Estimates for ideal, clean interfaces

formula & method & remark & work of separation [J/m^2] \\
\hline
YGe(010) [Cmcm]/Cu2SnTe3(010) [Imm2] & ML-estimated r²SCAN+rVV10 & - & 1.35 \\
tantalum hemicarbide (0001) [P-3m1]/boron nitride (0001) [P63/mmc] & ML-estimated r²SCAN+rVV10 & this method failed a lab check: work of separation & 0.56 \\
Pm-3m TiIr3(111) on Pm-3m PrHg(111) & ML-estimated r²SCAN+rVV10 & - & 3.31 \\
tantalum diboride (10-12) [P6/mmm]/Hg3S2Cl2(100) [I213] & ML-estimated r²SCAN+rVV10 & this method failed a lab check: work of separation & 2.26 \\
terbium monotelluride (100) [Fm-3m]/germanium dioxide (100) [P42/mnm] & ML-estimated r²SCAN+rVV10 & this method failed a lab check: work of separation & 1.78 \\
Fm-3m Ca(110) on Fd-3m Si(111) & ML-estimated r²SCAN+rVV10 & this method failed a lab check: work of separation & 2.55 \\
I4/mcm BaTe2(112) on P4/mmm K2PdCl4(201) & ML-estimated r²SCAN+rVV10 & - & 0.32 \\
cobalt monosilicide (100) [P213]/tantalum diboride (10-12) [P6/mmm] & ML-estimated r²SCAN+rVV10 & - & 3.73 \\